crystal	symmetry	theory	elastic constant C$_{44}$ [GPa]
Nb2Te16Ru3W3	P2/c	ML-r2SCAN+rVV10	19.6
VFeMnGe	F-43m	ML-DFT (r2SCAN)	150.1
AgGeON	P21/c	ML-DFT (r2SCAN)	32.6
AlIn$_{2}$As$_{3}$	I-4m2	ML-r2SCAN+rVV10	43.2
BiScLaAsSe$_{6}$	C2	ML-r2SCAN+U	21.1
Re$_{3}$Ba$_{5}$O$_{15}$F	P6$_{3}$cm	ML-DFT (r2SCAN)	24.3
La$_{6}$C$_{5}$Al	C2/m	ML-DFT (r2SCAN)	33.7
Li$_{2}$CN$_{2}$	I4/mmm	ML-DFT (r2SCAN)	6.6
Al$_{4}$AuPt$_{3}$La$_{2}$	P-4m2	ML-DFT (r2SCAN)	36.1
AlRu$_{3}$Mn$_{2}$	Cmmm	ML-DFT (r2SCAN)	151.5
HgZnSe$_{2}$	Cm	ML-DFT (r2SCAN)	21.9
Pd$_{2}$OCl$_{3}$	Pm	ML-PBEsol+U	17.9
Au$_{3}$FeCu$_{4}$	P4/mmm	ML-DFT (r2SCAN)	66.3
MoTaCa$_{2}$O$_{6}$	Fm-3m	ML-DFT (r2SCAN)	65.7
La$_{4}$Be$_{8}$Si$_{3}$Sn$_{2}$C$_{4}$	C2/c	ML-DFT (r2SCAN)	73.7
TaS5	Cmcm	ML-r2SCAN+rVV10	2.1